Machine-learning estimates, not calculations

When P on Hf's site next to Ti on Hf's site in monoclinic HfO2 (P21/c) is calculated with ML-estimated HSE06 (remark: shallow levels aren't counted), the charge-state transition level (2−/4−) referenced to the VBM is 5.25 eV.
We ran ML-HSE06 on I on N's site next to S on N's site in h-BN (P63/mmc) and found that its binding energy E$_{b}$ for Fermi level at the valence band maximum (energy released on pairing) is -1.6 eV.
We ran ML-HSE06 on the complex formed by a substitutional Y impurity at the W site and a substitutional F impurity at the S site in 2H-tungsten disulfide (P6$_{3}$/mmc) and found that its binding energy E$_{b}$ for Fermi level at the valence band maximum (energy released on pairing) is 1.66 eV.
We ran ML-estimated HSE06 on the complex formed by a substitutional Sn impurity at the C site and a substitutional Cl impurity at the C site in 4H-silicon carbide (P6$_{3}$mc) and found that its binding energy E$_{b}$ for $\mathrm{Cl_{C}}^{×}$ + $\mathrm{Sn_{C}}^{×}$ -> ($\mathrm{Cl_{C}}$-$\mathrm{Sn_{C}}$)$^{×}$ (energy released on pairing) is 0.17 eV.
When W on In's site next to interstitial vanadium (V, which isn't a vacancy) in InGaZnO4 (P2/m) (an ordered alloy) is calculated with ML-HSE06, the binding energy E$_{b}$ for $\mathrm{W_{In}}^{••}$ + $\mathrm{vanadium_{i}}^{•}$ -> ($\mathrm{W_{In}}$-$\mathrm{vanadium_{i}}$)$^{•••}$ (energy released on pairing) is -0.06 eV.
We ran ML-predicted HSE06 on the complex formed by a Si-site vacancy and a N-on-O antisite defect in sinoite (disilicon dinitride oxide) and found that its binding energy E$_{b}$ for $\mathrm{N_{O}}$′ + $\mathrm{V_{Si}}$′′′′ -> ($\mathrm{N_{O}}$-$\mathrm{V_{Si}}$)′′′′′ (energy released on pairing) is -2.09 eV.
We ran ML-estimated r2SCAN on $\mathrm{V_{Y}}$-mediated $\mathrm{P_{Y}}$ diffusion in YOF (yttrium oxyfluoride) (R$\bar{3}$m) (rhombohedral, charge state -1) and found that its migration barrier is 3.18 eV.
When P diffusing interstitially in Y$_{2}$O$_{3}$ (yttria) (Ia$\bar{3}$) (bixbyite, charge state -1) is calculated with ML-HSE06, the migration barrier is 1.35 eV.
We ran estimated HSE06 on the complex formed by a substitutional Sn impurity at the Ti site and a substitutional B impurity at the Ti site in anatase titanium dioxide (remark: shallow levels aren't counted) and found that its charge-state transition level (+/0) referenced to the VBM is 0.79 eV.
When Al on Si's site next to Au on Si's site in diamond cubic Si (Fd-3m) is calculated with ML-predicted HSE06, the binding energy E$_{b}$ for $\mathrm{Al_{Si}}$′ + $\mathrm{Au_{Si}}^{•}$ + h⁺ -> ($\mathrm{Al_{Si}}$-$\mathrm{Au_{Si}}$)$^{•}$ (energy released on pairing) is 1.27 eV.
When the complex formed by a substitutional P impurity at the Si site and a substitutional O impurity at the Si site in zinc-blende Si$_{0.5}$Ge$_{0.5}$ (F$\bar{4}$3m) (chemically ordered alloy) is calculated with surrogate HSE06 (remark: shallow levels aren't counted), the charge-state transition level (2+/+) referenced to the VBM is 0.01 eV.
We ran surrogate HSE06 on the complex formed by a substitutional Sc impurity at the Si site and a substitutional Be impurity at the Si site in low quartz (silica) (remark: shallow levels aren't counted) and found that its charge-state transition level (−/2−) referenced to the VBM is 3.44 eV.
We ran estimated HSE06 on the complex formed by Ni in an interstitial position and Cu in an interstitial position in α-aluminum oxide (R$\bar{3}$c) (remark: shallow levels aren't counted) and found that its charge-state transition level (3+/2+) referenced to the VBM is 2.45 eV.
When Hf diffusing interstitially in BAs (boron arsenide) (F$\bar{4}$3m) (zinc-blende, charge state 0) is calculated with estimated HSE06, the migration barrier is 2.66 eV.
We ran ML-predicted HSE06 on the complex formed by a substitutional C impurity at the O site and a substitutional B impurity at the Ge site in argutite (germania) and found that its binding energy E$_{b}$ for $\mathrm{B_{Ge}}$′ + $\mathrm{C_{O}}$′′ -> ($\mathrm{B_{Ge}}$-$\mathrm{C_{O}}$)′′′ (energy released on pairing) is -0.85 eV.
When the complex formed by a substitutional Mo impurity at the Ga site and a substitutional Ca impurity at the Ga site in β-gallium(III) oxide (C2/m) is calculated with surrogate HSE06, the binding energy E$_{b}$ for Fermi level at the conduction band minimum (energy released on pairing) is 0.06 eV.